However they are worded, all statements below give machine-learned estimates of the named method's results, not calculations or measurements. Some random noise has been added.

The ML-predicted HSE06 prediction for the pair binding strength (energy by which the neutral pair lies below its separate neutral constituents) of a single As atom replacing Sb and Hf on the Ga sublattice in adjacent positions in the zinc-blende GaSb lattice is 0.7 eV.
The ML-predicted HSE06 functional places the pairwise binding energy for the Bi_Zn substitutional defect with the Si_O substitutional defect as its nearest neighbour in ZnO (P63mc) (remark: all defects neutral) at 2.13 eV.
Modelling a vacant Ga site and substitutional Mn on the In site on neighbouring sites in InGaZnO4 (P2/m) with ML-predicted HSE06, one finds that the binding energy (neutral pair relative to its separate neutral parts, positive if bound) is about 1.7 eV.
The ML-predicted HSE06 data give the pair stabilization energy (energy saved by combining two neutral defects into a neutral complex) for bulk hexagonal BN with Sn occupying one B site sitting right next to the Sb-on-N substitution as 2.2 eV.
Within ML-predicted HSE06, the pair binding energy (neutral charge states, negative if unbound) for interstitial vanadium adjacent to O substituting for N in GaN (P63mc) comes to 0.3 eV.
Our ML-predicted HSE06 estimate of the binding energy (separated minus paired, all defects neutral) for Zn on the In sublattice next to the vanadium interstitial in In2O3 (Ia-3) is about 4.1 eV.
Using ML-predicted HSE06, we find that the binding energy (drop in energy from two distant neutral defects to one neutral pair) for P at a site normally held by Sr directly beside an interstitial Cu atom in SrTiO3 (I4/mcm) is about 3.0 eV.
The ML-predicted HSE06 data give the defect-pair binding energy for a vacancy left by a missing Ti atom and Co at a site normally held by Ti in adjacent positions in the anatase TiO2 lattice (remark: all defects neutral) as -0.39 eV.
